Surrogate-model predictions

SiO2 (100) (rutile structure) covered by Al (001)
functional: ML-estimated r2SCAN+rVV10
remark: this method failed a lab check: a work of adhesion's change between two substrates
W_sep: 0.36 J m-2

CdTe (110) (F-43m) grown on Cu3NbS4 (110) (P-43m)
functional: ML-estimated r2SCAN+rVV10
W_sep: 0.61 J m-2

Cd (0001) (P63/mmc) grown on SrAl4O7 (001) (C2/c)
functional: ML-estimated r2SCAN+rVV10
remark: this method failed a lab check: work of separation
W_sep: 0.74 J m-2

LaMg2 (100) (Fd-3m) grown on RuO2 (110) (P42/mnm)
functional: ML-estimated r2SCAN+rVV10
W_sep: 4.17 J m-2

ScSe (100) (Fm-3m) grown on NaNO3 (11-20) (R-3c)
functional: ML-estimated r2SCAN+rVV10
remark: this method failed a lab check: work of separation
W_sep: 1 J m-2

TiRu (111) (Pm-3m) grown on Ta2GaC (0001) (P63/mmc)
functional: ML-estimated r2SCAN+rVV10
W_sep: 5.07 J m-2

P63/mmc Ru(0001) on Fm-3m Pb(111)
functional: ML-estimated r2SCAN+rVV10
W_sep: 2.54 J m-2

V3Sn (110) (Pm-3n) grown on WSi2 (001) (I4/mmm)
functional: ML-estimated r2SCAN+rVV10
W_sep: 5.4 J m-2

Zr3AlN (001) (Cmcm) grown on RbLaS2 (10-14) (R-3m)
functional: ML-estimated r2SCAN+rVV10
remark: this method failed a lab check: work of separation
W_sep: 1.06 J m-2

ScB2 (10-11) (P6/mmm) grown on NdScO3 (100) (Pnma)
functional: ML-estimated r2SCAN+rVV10
remark: this method failed a lab check: work of separation
W_sep: 1.88 J m-2

F-43m AlAs(100) on Pm-3m SrTiO3(100)
functional: ML-estimated r2SCAN+rVV10
W_sep: 1.88 J m-2

Cmcm TiSi2(021) on P63/mmc AuSn(0001)
functional: ML-estimated r2SCAN+rVV10
W_sep: 2.47 J m-2

MnPt (101) (P4/mmm) grown on BeO (0001)A (P63mc)
functional: ML-estimated r2SCAN+rVV10
remark: this method failed a lab check: work of separation
W_sep: 2.02 J m-2

Pm-3m ScPd3(111) on Pm-3m YPd3(111)
functional: ML-estimated r2SCAN+rVV10
W_sep: 3.72 J m-2

I41/amd Mo2N(001) on P4/nmm NdOBr(001)
functional: ML-estimated r2SCAN+rVV10
remark: this method failed a lab check: work of separation
W_sep: 0.64 J m-2

P4/mmm TaRu(111) on Fm-3m Pd(100)
functional: ML-estimated r2SCAN+rVV10
W_sep: 4.89 J m-2

Pnnm In4Se3(010) on P4/nmm AgLaOS(102)
functional: ML-estimated r2SCAN+rVV10
W_sep: 0.54 J m-2

InN (11-20) (P63mc) grown on GaN (111)A (F-43m)
functional: ML-estimated r2SCAN+rVV10
W_sep: 2.54 J m-2

B-terminated TiB2 (0001) (aluminium diboride structure) covered by Ta (110)
functional: ML-estimated r2SCAN+rVV10
remark: this method has passed no lab check, and failed one on pairs that react
W_sep: 7.42 J m-2

TiAlN2 (001) (P4/mmm) [rock salt (100)] grown on Al (110) (Fm-3m)
functional: ML-estimated r2SCAN+rVV10
W_sep: 1.54 J m-2

PrHg (110) (Pm-3m) grown on BaSiN2 (010) (Cmce)
functional: ML-estimated r2SCAN+rVV10
remark: this method failed a lab check: work of separation
W_sep: 0.64 J m-2

Pm-3m TiIr3(110) on C2/m Ti8Se3(001)
functional: ML-estimated r2SCAN+rVV10
W_sep: 4.78 J m-2

LaPO4 (010) (monazite structure) covered by Zr (0001)
functional: ML-estimated r2SCAN+rVV10
remark: this method failed a lab check: a work of adhesion's change between two substrates
W_sep: 1.06 J m-2

Ni3S2 (10-11) (R32) grown on Si (111) (Fd-3m)
functional: ML-estimated r2SCAN+rVV10
remark: this method failed a lab check: work of separation
W_sep: 1.86 J m-2

IrO2 (100) (P42/mnm) grown on W (100) (Im-3m)
functional: ML-estimated r2SCAN+rVV10
W_sep: 5.45 J m-2

ThCu2P2 (10-11) (P-3m1) grown on GaN (11-20) (P63mc)
functional: ML-estimated r2SCAN+rVV10
W_sep: 1.4 J m-2

P21/m MoTe2(001) on P6/mmm TaB2(10-11)
functional: ML-estimated r2SCAN+rVV10
W_sep: 0.57 J m-2

ScGe (010) (Cmcm) grown on Ba3As2O8 (01-12) (R-3m)
functional: ML-estimated r2SCAN+rVV10
remark: this method failed a lab check: work of separation
W_sep: 1.03 J m-2

LaSb (100) (Fm-3m) grown on NbGa3 (101) (I4/mmm)
functional: ML-estimated r2SCAN+rVV10
W_sep: 1.7 J m-2

Os(0001) on NbO(110) (niobium monoxide structure)
functional: ML-estimated r2SCAN+rVV10
remark: this method has passed no lab check, and failed one on pairs that react
W_sep: 4.03 J m-2

WB (001) (I41/amd) grown on PrHg (111) (Pm-3m)
functional: ML-estimated r2SCAN+rVV10
W_sep: 2.5 J m-2

Co2FeAl (110) (Fm-3m) grown on Si (100) (Fd-3m)
functional: ML-estimated r2SCAN+rVV10
remark: this method failed a lab check: work of separation
W_sep: 3.45 J m-2